Estimated by a model fitted to DFT

{"compound": "monoclinic ZrO2", "space_group": "P21/c", "system": "Be on Zr's site next to Cl on O's site", "method": "ML-HSE06", "remark": "shallow levels aren't counted", "location of ε(+3/+1) above the valence band edge [eV]": 0.7}
{"compound": "α-quartz SiO2", "system": "complex of Cu at a Si site and a C_i interstitial", "method": "surrogate HSE06", "remark": "shallow levels aren't counted", "transition level for +2/+1 relative to the VBM [eV]": 0.03}
{"compound": "germanium", "system": "F_i defect and substitutional B on the Ge site on neighbouring sites", "method": "ML-HSE06", "remark": "shallow levels aren't counted", "position of the 0/-2 level above the VBM [eV]": 0.58}
{"compound": "MgO", "space_group": "Fm-3m", "system": "complex of F substituting for O and In replacing a Mg atom", "method": "ML-predicted HSE06", "remark": "shallow levels aren't counted", "E(0/-1) − E_VBM [eV]": 6.52}
{"compound": "ZrSiO4", "space_group": "I41/amd", "system": "substitutional Re on the Si site and Mg on the Si sublattice side by side", "method": "ML-predicted HSE06", "remark": "shallow levels aren't counted", "ε(-2/-3) above the valence band maximum [eV]": 6.05}
{"compound": "wurtzite GaN", "system": "Se_N-Ga_i pair", "method": "ML-HSE06", "remark": "shallow levels aren't counted", "E(+4/+2) − E_VBM [eV]": 1.5}
{"compound": "wurtzite BeO", "system": "N_i interstitial beside scandium replacing a beryllium atom", "method": "ML-HSE06", "remark": "shallow levels aren't counted", "thermodynamic charge transition level (+3/+2) from the valence band [eV]": 0.46}
{"compound": "bulk 2H-MoS2", "system": "substitutional Re on the Mo site next to Na at a site normally held by Mo", "method": "estimated HSE06", "remark": "shallow levels aren't counted", "ε(0/-1) referenced to the valence band edge [eV]": 0.26}
{"compound": "InGaZnO4", "space_group": "P2/m", "system": "nearest-neighbor pair of interstitial fluorine and arsenic in place of one zinc atom, an ordered alloy", "method": "ML-estimated HSE06", "remark": "shallow levels aren't counted", "energy of the +1/0 transition above the valence band top [eV]": 2.15}
{"compound": "SiGe, ordered as zinc blende (the real alloy is random)", "system": "nearest-neighbour pair of F at an interstitial site and a single Fe interstitial", "method": "ML-predicted HSE06", "remark": "shallow levels aren't counted", "thermodynamic 0/-1 level above the valence band [eV]": 0.87}
{"compound": "bixbyite Sc2O3", "system": "Si on the O sublattice immediately neighbouring one In atom in place of a host Sc atom", "method": "ML-predicted HSE06", "remark": "shallow levels aren't counted", "(+4/+2) level measured from the valence band maximum [eV]": 2.75}
{"compound": "HfZrO4", "space_group": "Pc", "system": "substitutional Ga on the Zr site adjacent to the Ge-on-Zr substitution, an ordered alloy", "method": "ML-estimated HSE06", "remark": "shallow levels aren't counted", "-1/-3 level, VBM-referenced [eV]": 4.3}
{"compound": "zinc-blende InP", "system": "Mo_In substitution next to an extra, interstitial nitrogen atom", "method": "ML-HSE06", "remark": "shallow levels aren't counted", "thermodynamic +2/+1 level above the valence band [eV]": 0.57}
{"compound": "bulk hexagonal BN", "system": "Ga on the B sublattice immediately neighbouring F at a site normally held by N", "method": "ML-HSE06", "remark": "shallow levels aren't counted", "transition level above valence band (+1/0) [eV]": 2.57}
{"compound": "ferroelectric orthorhombic HfO2", "system": "manganese atom occupying a hafnium site beside boron at a hafnium site", "method": "surrogate HSE06", "remark": "shallow levels aren't counted", "transition level above valence band (+4/+3) [eV]": 0.42}
{"compound": "theta-Al2O3", "space_group": "C2/m", "system": "substitutional Zr on the Al sublattice beside In in place of one Al atom", "method": "ML-predicted HSE06", "remark": "shallow levels aren't counted", "(+1/0) level measured from the valence band maximum [eV]": 5.29}
{"compound": "cubic Y2O3", "space_group": "Ia-3", "system": "niobium atom occupying an yttrium site next to silicon at an yttrium site", "method": "ML-estimated HSE06", "remark": "shallow levels aren't counted", "transition level above valence band (-2/-3) [eV]": 5.6}
{"compound": "zinc-blende GaAs", "system": "Mn_Ga substitutional defect in the first coordination shell of substitutional In on the Ga site", "method": "ML-estimated HSE06", "remark": "shallow levels aren't counted", "energy of the +1/0 transition above the valence band top [eV]": 0.1}
{"compound": "CuAu-I ordered InGaAs2", "space_group": "P-4m2", "system": "single Nb atom replacing Ga paired with an extra Na atom between lattice sites at nearest-neighbour distance, an ordered alloy", "method": "ML-predicted HSE06", "remark": "shallow levels aren't counted", "ε(+3/+1) − E_V [eV]": 0.02}
{"compound": "w-AlN", "system": "substitutional Fe on the Al site and As at a site normally held by N on neighbouring sites", "method": "estimated HSE06", "remark": "shallow levels aren't counted", "0/-1 level, VBM-referenced [eV]": 3.42}
{"compound": "zinc-blende ZnSe", "system": "Ge on Zn's site next to Sn on Zn's site", "method": "ML-predicted HSE06", "remark": "shallow levels aren't counted", "ε(+4/+2) above the valence band maximum [eV]": 0.62}
{"compound": "diamond (C)", "system": "complex formed by vanadium at an interstitial site and substitutional aluminum", "method": "surrogate hybrid DFT (HSE06)", "remark": "shallow levels aren't counted", "(2+/+) defect level above the top of the valence band [eV]": 0.13}
{"compound": "hexagonal La2O3", "space_group": "P-3m1", "system": "substitutional F on the O sublattice beside C replacing a La atom", "method": "ML-predicted HSE06", "remark": "shallow levels aren't counted", "energy of the +3/+2 transition above the valence band top [eV]": 0.53}
{"compound": "zinc-blende ZnS", "system": "1NN complex of substitutional Ti on the Zn site with the S monovacancy", "method": "surrogate HSE06", "remark": "shallow levels aren't counted", "-1/-2 level, VBM-referenced [eV]": 3.21}